Learned estimates of DFT results for possibly hypothetical materials (not first-principles results).

Compound  Symmetry  System  Method  Remark  Transition level above valence band (0/-1) [eV]
AgMg₂InTe₄  I4̄2m, tetragonal  Ag-on-Mg antisite defect  ML-HSE06  further charges may be stable  0.35
CdAlAsSe  Pmn2₁, orthorhombic  missing As atom  ML-r2SCAN with HSE06 band edges  further charges may be stable  1.37
germanium selenide (GeSe)  Pnma, orthorhombic  N incorporated on the Se sublattice  ML-r2SCAN+rVV10 with HSE06 band edges  further charges may be stable  0.13
Sr2Ge  Pnma  interstitial Ge  ML-r2SCAN with HSE06 band edges  further charges may be stable  0.57
CaHg(CO3)2  R-3  C vacancy  ML-HSE06  further charges may be stable  2.40
MgSe  P63mc  Li on Mg's site  ML-HSE06  further charges may be stable  0.77
ordered AgGa₀.₅Al₀.₅Te₂  I4̄, tetragonal  Mg incorporated on the Ga sublattice  ML-HSE06  further charges may be stable  0.03
DyBi2O4I  P4/mmm  Ti on Bi's site  ML-DD-RSH-CAM  further charges may be stable; 4f levels left out  2.76